Output of a DFT surrogate for known or invented materials (not calculations).

We ran ML-r2SCAN+rVV10 with HSE06 band edges on Ca on W's site in WMoS4 (space group P-3m1) (in the growth that favours it most) (remark: further charges may be stable) and found that its formation energy with the Fermi level at midgap is 3.82 eV. When the interface of β-In$_{0.5}$Ga$_{1.5}$O$_{3}$ with β-Al$_{1.5}$Ga$_{0.5}$O$_{3}$ on β-Ga$_{2}$O$_{3}$(001) is calculated with an ML model of a dielectric-dependent hybrid+SOC (remark: this method failed a lab check), the conduction band discontinuity ΔE$_{c}$ (positive if higher in β-Al$_{1.5}$Ga$_{0.5}$O$_{3}$) is 1.58 eV.